Estimated by a model fitted to DFT

estimated HSE06 gives Ni on Hf's site next to Ti on Hf's site in monoclinic HfO2 (space group P21/c) (remark: shallow levels aren't counted) a transition level above valence band (0/-1) of 1.55 eV.

ML-estimated HSE06 predicts that Mg substituting for Al in the first coordination shell of the As-on-Al substitution in wurtzite AlN (space group P63mc) (remark: shallow levels aren't counted) has a thermodynamic charge transition level (-1/-3) from the valence band of 5.45 eV.